Output of a DFT surrogate for materials that may not exist (not calculations):

When Ti6CoAs2 (P-62m) is calculated with ML-r²SCAN, the estimated bandgap energy is 0.00 eV.
When amorphous SiN₀.₅₁₅ (2.854 g/cm3) is calculated with ML-r²SCAN (remark: a learned potential made the glass), the total dielectric constant (electronic + ionic) is 14.7.
When YIr on 3C-SiC(001) is calculated with ML-r²SCAN, the interface energy per unit area is 1.18 J m⁻².
We ran ML-r²SCAN on AgOs on amorphous SiO2 (remark: a learned potential made the glass) and found that its work per unit area to separate the interface without relaxation is 0.25 J m⁻².
When YTiCN(130) surface (Cmmm, orthorhombic) is calculated with ML-r²SCAN, the meta-GGA (r2SCAN) adsorption energy for *H is -0.96 eV.
We ran ML-HSE06 + SOC on a ZnO/AlₓGa₁₋ₓN (x = 0.25) heterostructure, (0001) orientation, at the in-plane lattice constant of Al₀.₁₈₇₅Ga₀.₈₁₂₅N (remark: this method failed a lab check) and found that its valence band step from Al₀.₂₅Ga₀.₇₅N to ZnO is 0.29 eV.
When Nb₄Ru₃Au (I4/mmm, tetragonal) is calculated with ML-r²SCAN, the plasma frequency is 4.30 eV.
We ran ML-r²SCAN on Ho₆IrO₁₂ (R3̄, rhombohedral) (remark: 4f levels left out) and found that its estimated bandgap energy is 0.96 eV.
When Ca₅Rh₃ (P6₃/mcm, hexagonal) is calculated with ML-r²SCAN, the shear modulus G is 20.2 GPa.
We ran ML-r²SCAN on La2RhRuZn4 (Fddd) and found that its plasma frequency is 3.01 eV.
We ran ML-r²SCAN on CuZn₂GaSe₄(0001) surface (R3m, rhombohedral) and found that its work function is 4.63 eV.
We ran ML-r2SCAN+rVV10 on Pd₆Sn₂S (P6̄2m, hexagonal) and found that its shear modulus G is 34.0 GPa.
We ran ML-r2SCAN and r2SCAN+rVV10 on Mo5BrCl5O11 (P-421c) and found that its electronic dielectric constant is 4.44.
We ran ML-r2SCAN+rVV10 on hexagonal BN (0001) on top of Zn₂PN₃ (100) (remark: this method failed a lab check) and found that its W_sep is 0.43 J m⁻².
When a-Ir₀.₉Mg₀.₁O₁.₉/SiGe is calculated with ML-r2SCAN with hybrid band edges (remark: a learned potential made the glass; this method failed a lab check), the conduction band step from SiGe to Ir₀.₉Mg₀.₁O₁.₉ is 0.91 eV.
We ran ML-r²SCAN on Tl15NbAs8O32 (R-3m) and found that its estimated bandgap energy is 2.36 eV.
We ran ML-r²SCAN on amorphous SiO₂/HfO₂ with a mixed-oxide dipole layer (75% Ag, 25% Ti) (remark: a learned potential made the glass; this method failed a lab check; the HfO2 is largely crystalline) and found that its Vth change is -0.859 V.
We ran ML-r2SCAN+rVV10 with HSE06 band edges on Sr(111) on ZnTiO3(10−14) (ilmenite structure) and found that its Schottky barrier height for electrons is 0.75 eV.
We ran ML-HSE06 on AgBaHfSbO₆ (P4/nmm, tetragonal) and found that its estimated bandgap energy is 3.68 eV.
We ran ML-HSE06 + SOC on an InₓGa₁₋ₓAs (x = 0.3125)/In₀.₉₃₇₅Al₀.₀₆₂₅Sb₀.₆₈₇₅P₀.₃₁₂₅ heterostructure, (001) orientation, at the in-plane lattice constant of InP (remark: this method failed a lab check) and found that its valence band step from In₀.₉₃₇₅Al₀.₀₆₂₅Sb₀.₆₈₇₅P₀.₃₁₂₅ to In₀.₃₁₂₅Ga₀.₆₈₇₅As is -0.63 eV.
We ran ML-r²SCAN on LaBrF (C2/m, monoclinic) and found that its electronic part of the relative permittivity at the r²SCAN level is 5.58.
When calcium indium oxide (Pnma, orthorhombic) is calculated with ML-r2SCANh (remark: without LO-TO splitting), the maximum zone-center phonon frequency (no LO-TO splitting) is 651 cm⁻¹.
When C₁₀H₂₀MgO₁₂(021) surface (P1̄, triclinic) is calculated with ML-r2SCAN+rVV10, the surface energy per unit area is 0.25 J m⁻².
When TiV₂(101) surface (I4₁/amd, tetragonal) is calculated with an ML model of the study of adsorption in HSE06+D4 (starting from r2SCAN's structures), the E_ads(N) from HSE06+D4 is -3.37 eV.